Machine-learning estimates for real and hypothetical materials (not simulated directly).

non-crystalline Se80Ge11Sb9; ML-r²SCAN+rVV10 (remark: a learned potential made the glass); elastic modulus (E): 14.0 GPa
non-crystalline Al2O3-BaO-HfO2 (molar ratio 29.9:51.9:18.2); ML-r²SCAN+rVV10 (remark: a learned potential made the glass); elastic modulus (E): 69 GPa
non-crystalline BaO-doped MgO (9 mol% BaO); ML-r²SCAN+rVV10 (remark: a learned potential made the glass); elastic modulus (E): 104 GPa
amorphous As11Ge14Se75; ML-r²SCAN+rVV10 (remark: a learned potential made the glass); elastic modulus (E): 13.1 GPa
non-crystalline Zr76N24; ML-DFT (r2SCAN) (remark: a learned potential made the glass; the modulus is about 15% above a fully relaxed glass's); elastic modulus (E): 118 GPa
non-crystalline Te45Ge25Sn18S12; ML-r²SCAN+rVV10 (remark: a learned potential made the glass); elastic modulus (E): 25.9 GPa
non-crystalline Ta2O5-ZrO2-La2O3 (molar ratio 55.5:31.9:12.6); ML-r²SCAN+rVV10 (remark: a learned potential made the glass); elastic modulus (E): 96 GPa
non-crystalline Si0.54N0.25H0.21 (2.238 g/cm3); ML-r²SCAN+rVV10 (remark: a learned potential made the glass); elastic modulus (E): 107 GPa
non-crystalline Ge71Te29; ML-r²SCAN+rVV10 (remark: a learned potential made the glass); elastic modulus (E): 48.5 GPa
amorphous Ge40S30Te30; ML-r²SCAN+rVV10 (remark: a learned potential made the glass); elastic modulus (E): 24.1 GPa
amorphous Ni34Si31Al19Cu16 oxynitride with 27% N; ML-r²SCAN+rVV10 (remark: a learned potential made the glass); elastic modulus (E): 116 GPa
non-crystalline SnO2-In2O3-Nb2O5 (molar ratio 79.5:16.3:4.2); ML-r²SCAN+rVV10 (remark: a learned potential made the glass); elastic modulus (E): 120 GPa
non-crystalline Ir47O31H22 (1.384 g/cm3); ML-r²SCAN+rVV10 (remark: a learned potential made the glass); elastic modulus (E): 69 GPa
non-crystalline HfO2-La2O3-Sc2O3 (molar ratio 64.9:19.6:15.5); ML-r²SCAN+rVV10 (remark: a learned potential made the glass); elastic modulus (E): 118 GPa
non-crystalline Se51S29Sb20; ML-r²SCAN+rVV10 (remark: a learned potential made the glass); elastic modulus (E): 15.5 GPa
non-crystalline Y2O3-Ta2O5-TiO2 (molar ratio 55.1:31.8:13.1); ML-r²SCAN+rVV10 (remark: a learned potential made the glass); elastic modulus (E): 111 GPa